Estimated by a model fitted to DFT

We ran ML-estimated r2SCAN+rVV10 on La2Hf2O7(110) on a ZrS3(001) substrate and found that its work of separation is 0.37 J/m².
We ran ML-estimated r2SCAN+rVV10 on BaWO4(001) on an AgLaOS(001) substrate and found that its work of separation is 0.7 J/m².
We ran ML-estimated r2SCAN+rVV10 on WN(10-12) on a Mo(110) substrate and found that its work of separation is 5.15 J/m².
When Ta(110) on a Pt2Si(101) substrate is calculated with ML-estimated r2SCAN+rVV10, the work of separation is 4.06 J/m².
When NbPd3(101) on a BeAl2O4(010) substrate is calculated with ML-estimated r2SCAN+rVV10 (remark: this method failed a lab check: work of separation), the work of separation is 2.25 J/m².
We ran ML-estimated r2SCAN+rVV10 on Pnma YF3(010) on C2/m SrBi2O4(100) and found that its work of separation is 0.23 J/m².
We ran ML-estimated r2SCAN+rVV10 on Fm-3m HoTe(100) on Fm-3m ZrC(100) and found that its work of separation is 1.18 J/m².
We ran ML-estimated r2SCAN+rVV10 on ErMg(110) on a Ru2Si(010) substrate and found that its work of separation is 3.78 J/m².
We ran ML-estimated r2SCAN+rVV10 on MgAu(100) on a Sc2Si2O7(110) substrate (remark: this method failed a lab check: work of separation) and found that its work of separation is 1.22 J/m².
When P-3m1 SrZn2P2(0001) on P-3m1 Pd3P2S8(0001) is calculated with ML-estimated r2SCAN+rVV10, the work of separation is 0.16 J/m².
When Hf3AlN(001) on a Zr2Se(010) substrate is calculated with ML-estimated r2SCAN+rVV10, the work of separation is 2.8 J/m².
We ran ML-estimated r2SCAN+rVV10 on Fm-3m YH2(111) on Fm-3m BaF2(111) (remark: this method failed a lab check: work of separation) and found that its work of separation is 0.52 J/m².